Read every value below as a machine-learned estimate of what the stated method would give, not as a calculation or measurement. Some random noise has been added.

For the Co interstitial at an interface site in the CaGe/Si(100) stack (remark: an idealized interface), ML-estimated DFT (r2SCAN) gives the segregation energy (minimum dopant energy over interface sites minus its energy within the semiconductor) as -1.55 eV.
The ML-estimated r2SCAN+rVV10 result for the work of separation of matlockite-type LaOBr(001) coated with Cd(0001), with 2.3 H atoms per square nanometre at the boundary (remark: this method failed a lab check: a work of adhesion's change between two substrates) is 0.4 J/m².
The minimum segregation energy (interface minus semiconductor interior, at the most favourable site) that ML-estimated DFT (r2SCAN) assigns to a single Ti interstitial in the interfacial region of Co/Si(100) (remark: an idealized interface) is -1.1 eV.
For the dopant segregation energy of NbGe₂ (CrSi2 type) on Si(111) with the Ag_i defect at the interface (remark: an idealized interface), ML-estimated DFT (r2SCAN) yields -2.2 eV.
For the relaxed interfacial work of separation of the TiN(001)/rock salt-type HfC(001) interface after the addition of B at an areal density of 9.3 nm^-2 (remark: this method has passed no lab check, and failed one on pairs that react), ML-estimated r2SCAN+rVV10 yields 2.1 J/m².
Our ML-estimated DFT (r2SCAN) estimate of the work of separation for the CoAl(110)/Ta-terminated TaN(101̄1) (tungsten carbide type) interface with 7.8 N atoms per square nanometre (remark: not checked against measurements) is about 3.21 J/m².
For reference, the ML-estimated hybrid DFT (HSE06) binding energy E_b (neutral pair from neutral constituents, energy cost of separating the pair) for S at an interstitial site complexed with substitutional Na in Ge is about 2.8 eV.
If you need the binding energy for neutral pair from neutral constituents (positive if bound) for the Hf interstitial neighboring a substitutional Ag dopant in C (Fd-3m, #227), ML-estimated hybrid DFT (HSE06) gives 4.03 eV.
We report the ML-estimated r2SCAN+rVV10 work of adhesion (energy per area to part the interface into relaxed surfaces, leaving the impurity where the energy is lower) for a layer of Ag(111) on a substrate of sinoite-type Si₂N₂O(010) with H at 11.6 atoms per nm² sandwiched between them (remark: this method failed its lab check) as about 0.5 J/m².
Turning to Re on Al's site next to Se on O's site in theta-Al2O3 (C2/m), the ML-estimated hybrid DFT (HSE06) binding energy for neutral pair from neutral constituents (positive = bound) amounts to 1.3 eV.
The ML-estimated DFT (r2SCAN) prediction for the separation energy per unit area (after relaxation, impurity kept on the side that minimizes the energy) of a layer of Cu(111) on a substrate of Si-terminated W5Si3-type W₅Si₃(110) with 1.3e15 Cl atoms per square centimetre sandwiched between them (remark: not checked against measurements) is 1.0 J/m².
With the ML-estimated DFT (r2SCAN) functional, the relaxed work of adhesion for Sc(0001) on ζ-Fe2N-type W₂C(111) with 3.4e14 H atoms per square centimetre where the two meet (remark: not checked against measurements) works out to about 3.6 J/m².
For Sn(100) on rock salt-type VC(110) with Si impurities at 9.6e14 cm⁻² where the two meet (remark: this method has passed no lab check, and failed one on pairs that react), ML-estimated r2SCAN+rVV10 gives the work of adhesion (energy per area to part the interface into relaxed surfaces, leaving the impurity where the energy is lower) as about 1.5 J/m².
In ML-estimated DFT (r2SCAN), the segregation energy (energy change on moving the dopant from inside the semiconductor to its most stable interface site) associated with Zn occupying one Ge site in the interfacial region of Zr₅Ge₃ (Mn5Si3 type)/Ge(110) (remark: an idealized interface) is about -0.6 eV.
